{"formula": "HfNi2Ga/SiGe(001)", "xc": "ML-r2SCAN", "interfacial energy σ [J/m²]": 0.49}